Output of a DFT surrogate for possibly hypothetical materials.

According to ML-r²SCAN+rVV10, Pt3Sn(111) in contact with BiOCl(001) (remark: this method failed a lab check) has a work of separation (WoS) of 0.4 J/m^2.